Compound, Symmetry, System, Theory, Remark, Result
Pd13Ge2, P-1, (110) surface, ML-r2SCAN+rVV10, -, E_vac − E_F 4.94 eV
Na0.5Ag0.5TaO3/K0.5Na0.5TaO3 on La0.5Y0.5Sc0.5Lu0.5O3(001), -, -, an ML model of a dielectric-dependent hybrid with spin–orbit coupling, this method failed a lab check, conduction band offset E_c(K0.5Na0.5TaO3) − E_c(Na0.5Ag0.5TaO3) -0.13 eV
"junction between β-Ga1.25Al0.75O3 and β-Al0.5In0.25Ga1.25O3, (−201) orientation, at the in-plane lattice constant of β-Ga2O3", -, -, an ML model of a dielectric-dependent hybrid with spin–orbit coupling, this method failed a lab check, conduction band offset E_c(β-Al0.5In0.25Ga1.25O3) − E_c(β-Al0.75Ga1.25O3) -0.30 eV
NbZr7, P-6m2, "Zr migration by the vacancy mechanism, path: the easiest", ML-r2SCAN on a learned potential's paths, -, migration barrier E_m 0.56 eV